{"compound": "Cu5S6Se9Y20", "space_group": "R-3m, No. 166", "method": "ML-r2SCAN+rVV10", "shear elastic modulus [GPa]": 45.0}
{"compound": "B6Ba6O18SrZr", "space_group": "R-3, No. 148", "system": "Al at the B position, in the growth limit that most favours this defect", "method": "ML-r2SCAN with HSE06 band edges", "remark": "further charges may be stable", "formation energy with the Fermi level at midgap [eV]": 0.83}
{"compound": "cubic KZnF3(110) on an orthorhombic BaAu2P4(001) substrate", "method": "ML-r2SCAN+rVV10", "remark": "this method failed a lab check", "separation work [J/m²]": 0.63}
{"compound": "In0.3125Al0.6875P0.875Sb0.125/GaAs0.375P0.4375Sb0.1875 heterojunction, (001) orientation, at the in-plane lattice constant of Si0.0625Ge0.9375", "method": "ML-HSE06 with spin–orbit coupling", "remark": "this method failed a lab check", "conduction band offset (GaAs0.375P0.4375Sb0.1875 relative to In0.3125Al0.6875P0.875Sb0.125) [eV]": 0.20}
{"compound": "tetragonal HfO2(001) with a defect chalcopyrite ZnAl2Se4(100) overlayer", "method": "ML-r2SCAN+rVV10 with HSE06 band edges", "valence band offset (ZnAl2Se4 relative to HfO2) [eV]": 2.10}
{"compound": "ClFN12OSi6Zn7", "space_group": "Imm2, No. 44", "method": "ML-r2SCAN+rVV10", "estimated bandgap [eV]": 2.30}
{"compound": "(10-11) AuC2GeSc4 surface", "space_group": "P-6m2, No. 187", "method": "ML-r²SCAN", "E_vac − E_F [eV]": 3.34}
{"compound": "Ca3Y in contact with HfO2", "method": "ML-r²SCAN", "remark": "a learned potential made the glass", "unrelaxed W_sep [J/m²]": 3.18}
{"compound": "S24SbY15", "space_group": "R3, No. 146", "method": "ML-r²SCAN", "compression modulus [GPa]": 70}
{"compound": "La3IrS6", "space_group": "Fdd2", "method": "ML-r2SCAN+rVV10", "shear elastic modulus [GPa]": 26.0}
{"compound": "iron-manganese-tantalum metallic glass (58 at.% Fe, 32 at.% Mn and 10 at.% Ta)", "method": "ML-r²SCAN", "remark": "a learned potential made the glass; the modulus is about 15% above a fully relaxed glass's", "Young modulus [GPa]": 132}
{"compound": "Cs3GeSe3", "space_group": "P-1, No. 2", "method": "ML-r2SCAN+rVV10", "compression modulus [GPa]": 16.9}
{"compound": "Tb2V2C3", "space_group": "C2/m", "system": "Tb and V on each other's sites, charge: 0", "method": "ML-r²SCAN", "energy cost of swapping two nearby atoms [eV]": 3.80}
{"compound": "BIn", "space_group": "Pm-3m, No. 221", "system": "diffusion of interstitial B, path: the easiest", "method": "ML-r2SCAN on a learned potential's paths", "activation energy for migration [eV]": 0.58}
{"compound": "monoclinic Gd3BiO3(100) with a cubic AlP(100) overlayer", "method": "ML-r2SCAN+rVV10 with HSE06 band edges", "remark": "4f levels left out", "valence band offset (AlP relative to Gd3BiO3) [eV]": -2.15}
{"compound": "C5H6N3NaO7", "space_group": "P21/m", "system": "(100) surface, from the bulk band edges", "method": "ML-r2SCAN+rVV10", "valence band maximum below the vacuum level [eV]": 6.24}
{"compound": "a-Si28.4La10.4Zn2.9O23.9N34.4", "method": "ML-r2SCAN with HSE06's shift", "remark": "a learned potential made the glass; this method failed a lab check", "estimated Tauc-plot optical bandgap [eV]": 4.29}
{"compound": "Cd2MgS3", "space_group": "Imm2, No. 44", "system": "Al at the Mg position", "method": "ML-r2SCAN with HSE06 band edges", "remark": "further charges may be stable", "(1+/0) CTL above the VBM [eV]": 2.75}
{"compound": "amorphous germanium-silicon-arsenic (62 at.% Ge, 6 at.% Si and 32 at.% As)", "method": "ML-r2SCAN+D3", "remark": "a learned potential made the glass", "formation energy E_f [eV per atom]": -0.09}
{"compound": "amorphous Si0.9Mg0.1O1.9 on InGaSb2", "method": "ML-r2SCAN with hybrid band edges", "remark": "a learned potential made the glass; this method failed a lab check", "conduction-band offset ΔE_c (barrier for electrons) [eV]": 4.36}
{"compound": "Cu(111)/ML SnS2 junction", "method": "ML-r2SCAN+rVV10 with HSE06 band edges", "remark": "this method failed a lab check", "Φ_Bn [eV]": 0.25}
{"compound": "Cs2S10Se7Te", "space_group": "C2, No. 5", "system": "at 300 kelvin", "method": "ML-r2SCAN+rVV10", "phonon thermal conductivity of the isotopically pure crystal [W/(m·K)]": 0.42}
{"compound": "a-Hf22.2Al9.7Sc7O43.9N17.1", "method": "ML-r2SCAN+rVV10", "remark": "a learned potential made the glass", "Young modulus [GPa]": 158}
{"compound": "Br dissolved in Cu at 700 K", "method": "ML-r²SCAN", "Gibbs free energy of grain boundary segregation [eV]": -1.12}